{"formula": "Sr2SnO4", "sg": "No. 64", "xc": "ML-r²SCAN", "estimated band-gap energy [eV]": 3.70}